Machine-learning estimates, not calculations

{"formula": "Tl(0001) on NiGe(011) (MnP structure)", "xc": "ML-predicted r2SCAN+rVV10", "remark": "this method has passed no lab check, and failed one on pairs that react", "work of separation [J/m²]": 1.36}
{"formula": "ZnF2 (100) with a CsS (101) overlayer", "xc": "ML-predicted r2SCAN+rVV10", "work of separation [J/m²]": 0.38}
{"formula": "Cs2PtC2 (10-10) with a Tc (0001) overlayer", "xc": "ML-predicted r2SCAN+rVV10", "remark": "this method failed a lab check: work of separation", "work of separation [J/m²]": 0.68}
{"formula": "Ca2V2O7 (101) with a Ta5B6 (010) overlayer", "xc": "ML-predicted r2SCAN+rVV10", "remark": "this method failed a lab check: work of separation", "work of separation [J/m²]": 1.1}
{"formula": "body-centered cubic W (100) with a SrSn (111) overlayer", "xc": "ML-predicted r2SCAN+rVV10", "work of separation [J/m²]": 2.48}
{"formula": "MnPS3 (001) with a V3Sb (111) overlayer", "xc": "ML-predicted r2SCAN+rVV10", "remark": "this method failed a lab check: work of separation", "work of separation [J/m²]": 2.48}
{"formula": "NbB2 (10-11) with a Mn2Au (001) overlayer", "xc": "ML-predicted r2SCAN+rVV10", "work of separation [J/m²]": 3.48}
{"formula": "BaMg2Bi2 (0001) with an Ag (100) overlayer", "xc": "ML-predicted r2SCAN+rVV10", "remark": "this method failed a lab check: work of separation", "work of separation [J/m²]": 1.22}
{"formula": "F-43m NdPdBi(110) on Pm-3m SrTiO3(110)", "xc": "ML-predicted r2SCAN+rVV10", "work of separation [J/m²]": 1.42}
{"formula": "Pm-3m YMg(111) on Im-3m Mo(100)", "xc": "ML-predicted r2SCAN+rVV10", "work of separation [J/m²]": 3.17}
{"formula": "I4/mcm W2B(101) on Fm-3m Li3Sb(100)", "xc": "ML-predicted r2SCAN+rVV10", "remark": "this method failed a lab check: work of separation", "work of separation [J/m²]": 2.41}
{"formula": "Hf5Te4 (110) with a Nb3Pt (110) overlayer", "xc": "ML-predicted r2SCAN+rVV10", "work of separation [J/m²]": 2.35}
{"formula": "AlP (110) with a NiMnSb (100) overlayer", "xc": "ML-predicted r2SCAN+rVV10", "remark": "this method failed a lab check: work of separation", "work of separation [J/m²]": 1.75}
{"formula": "BaWO4 (101) with a NaN3 (01-12) overlayer", "xc": "ML-predicted r2SCAN+rVV10", "work of separation [J/m²]": 0.34}
{"formula": "YPO4 (100) with a ZrGeO4 (112) overlayer", "xc": "ML-predicted r2SCAN+rVV10", "work of separation [J/m²]": 1.86}
{"formula": "AlGaAs2 (100) [zincblende (110)] with an orthorhombic CsPbBr3 (010) overlayer", "xc": "ML-predicted r2SCAN+rVV10", "work of separation [J/m²]": 0.63}
{"formula": "Ag (111) with a FeB (001) overlayer", "xc": "ML-predicted r2SCAN+rVV10", "work of separation [J/m²]": 2.29}
{"formula": "Pm-3m TbZn(100) on P-3m1 Ge2Sb2Te5(0001)", "xc": "ML-predicted r2SCAN+rVV10", "remark": "this method failed a lab check: work of separation", "work of separation [J/m²]": 2.28}
{"formula": "Cmmm Nb5B6(010) on P4mm PbTiO3(100)", "xc": "ML-predicted r2SCAN+rVV10", "remark": "this method failed a lab check: work of separation", "work of separation [J/m²]": 2.94}
{"formula": "InP (100) with a ThN (100) overlayer", "xc": "ML-predicted r2SCAN+rVV10", "remark": "this method failed a lab check: work of separation", "work of separation [J/m²]": 1.66}
{"formula": "Fe (110) coating on WSi2 (101) (molybdenum disilicide type)", "xc": "ML-predicted r2SCAN+rVV10", "remark": "this method has passed no lab check, and failed one on pairs that react", "work of separation [J/m²]": 4.29}
{"formula": "Ni (001) coating on Ta2Si (101) (CuAl2 type)", "xc": "ML-predicted r2SCAN+rVV10", "remark": "this method has passed no lab check, and failed one on pairs that react", "work of separation [J/m²]": 4.86}
{"formula": "GaSb (100) with a VP (10-10) overlayer", "xc": "ML-predicted r2SCAN+rVV10", "remark": "this method failed a lab check: work of separation", "work of separation [J/m²]": 1.6}
{"formula": "AlN (10-10) with a HoS (100) overlayer", "xc": "ML-predicted r2SCAN+rVV10", "remark": "this method failed a lab check: work of separation", "work of separation [J/m²]": 1.41}
{"formula": "Ti2AlN (0001) with a Fe3C (010) overlayer", "xc": "ML-predicted r2SCAN+rVV10", "work of separation [J/m²]": 4.92}
{"formula": "Cu3AsS4 (010) with a Ta2B (101) overlayer", "xc": "ML-predicted r2SCAN+rVV10", "remark": "this method failed a lab check: work of separation", "work of separation [J/m²]": 3.74}
{"formula": "ZrGe2 (010) with a ThGe (100) overlayer", "xc": "ML-predicted r2SCAN+rVV10", "work of separation [J/m²]": 2.23}
{"formula": "R32 Ni3S2(10-11) on Pm-3m TiIr3(100)", "xc": "ML-predicted r2SCAN+rVV10", "work of separation [J/m²]": 3.57}
{"formula": "CaZnF4 (101) with a Nb2Se (001) overlayer", "xc": "ML-predicted r2SCAN+rVV10", "remark": "this method failed a lab check: work of separation", "work of separation [J/m²]": 0.75}
{"formula": "CuPd (110) coating on HfSiO4 (100) (zircon type)", "xc": "ML-predicted r2SCAN+rVV10", "remark": "this method failed a lab check: a work of adhesion's change between two substrates", "work of separation [J/m²]": 1.02}
{"formula": "SrO2 (001) with an Ag (111) overlayer", "xc": "ML-predicted r2SCAN+rVV10", "remark": "this method failed a lab check: work of separation", "work of separation [J/m²]": 0.78}
{"formula": "TiSi2 (001) [Fddd] with a Nb2GaC (0001) overlayer", "xc": "ML-predicted r2SCAN+rVV10", "work of separation [J/m²]": 4.62}